Neural-network predictions for known or invented materials (not simulated directly)

When the CdZnTe₂(001)/TiSb₂ interface is calculated with ML-r²SCAN, the γ_int is 0.7 J m-2. When Si₃Ru/ZrO₂, interfacial oxygen 4.5 nm⁻² is calculated with ML-r²SCAN (remark: a learned potential made the glass; this method failed a lab check), the EWF is 3.9 eV.